Output of a DFT surrogate for known or invented materials.

When a film of YSe on 6H-SiC(000-1) is calculated with ML-r2SCAN with HSE06 band edges (remark: this method failed a lab check), the electron barrier is 2.64 eV.